Machine-learning estimates, not calculations

surrogate r2SCAN+rVV10 predicts that Pnma SrRuO3(010) on P6/mmm NbAu2(11-20) has a work per unit area to separate the interface into two free surfaces of 3.08 J m⁻².
surrogate r2SCAN+rVV10 gives P63/mmc PtSb(10-11) on I4/mmm Pt2Si(112) a work per unit area to separate the interface into two free surfaces of 2.22 J m⁻².
surrogate r2SCAN+rVV10 predicts that bcc V(110) on a hexagonal LiO(0001) substrate (remark: this method failed a lab check: work of separation) has a work per unit area to separate the interface into two free surfaces of 0.95 J m⁻².
surrogate r2SCAN+rVV10 gives cubic GaSb(100) on a monoclinic NdSe2(100) substrate a work per unit area to separate the interface into two free surfaces of 0.78 J m⁻².